Machine-learning estimates, not calculations

Formula  Symmetry  Case  Method  Remark  Result
rhombohedral LaAlO3  -  iron atom occupying an aluminum site next to substitutional gallium on the lanthanum sublattice  surrogate HSE06  shallow levels aren't counted  thermodynamic charge transition level (+3/+2) from the valence band 0.06 eV
HfZrO4  Pc  Ge on Hf's site next to Hf on O's site, an ordered alloy  estimated HSE06  shallow levels aren't counted  thermodynamic +6/+4 level above the valence band 2.1 eV
α-Al2O3  -  complex of Si on the O site and a Cl atom at an interstitial site  ML-estimated HSE06  shallow levels aren't counted  +7/+5 charge-state transition energy above the VBM 0.7 eV
wurtzite AlN  -  Nb_Al-Ti_Al pair  estimated HSE06  shallow levels aren't counted  ε(+1/0) referenced to the valence band edge 3.77 eV
zinc-blende GaP  F-43m  La substituting for Ga paired with substitutional Cl on the P site at nearest-neighbour distance  estimated HSE06  shallow levels aren't counted  +2/+1 ionization level above the VBM 1.38 eV
monoclinic HfO2  -  Na on Hf's site next to Y on Hf's site  estimated HSE06  shallow levels aren't counted  +1/0 level relative to the VBM 0.49 eV
cubic Y2O3  Ia-3  nearest-neighbour configuration of the Co interstitial and C on the Y sublattice  surrogate HSE06  shallow levels aren't counted  position of the -2/-3 level above the VBM 4.7 eV
beta-Si3N4  -  one C atom in place of a host Si atom as a nearest neighbour of C on the Si sublattice  ML-HSE06  shallow levels aren't counted  ε(+2/+1) above the valence band maximum 0.05 eV